Estimates for ideal, clean interfaces

surrogate r²SCAN+rVV10 gives a cubic TmAu(111)/orthorhombic GeS(100) stack (remark: this method failed a lab check: work of separation) a work of separation of 1.93 J m⁻².